ML estimates for real and hypothetical materials:

an ML model of a learned potential run on P0.86La0.14O1.658N0.468 glass finished: density = 3.26 g/cm³
an ML model of a learned potential run on Ga13As53S34 glass finished: density = 3.89 g/cm³
an ML model of a learned potential run on Si0.95Ti0.05O1.687N0.209 glass finished: density = 2.32 g/cm³
an ML model of a learned potential run on amorphous Si95Nb5 oxynitride with 25% N finished: density = 2.59 g/cm³
an ML model of a learned potential run on Se78S22 glass finished: density = 3.63 g/cm³
an ML model of a learned potential run on (Al2O3)0.591(Ta2O5)0.227(SiO2)0.182 glass finished: density = 4.35 g/cm³
an ML model of a learned potential run on amorphous As34Sb12Si6Te48 finished: density = 5.32 g/cm³
an ML model of a learned potential run on amorphous Ge74Al26 oxynitride with 38% N finished: density = 3.74 g/cm³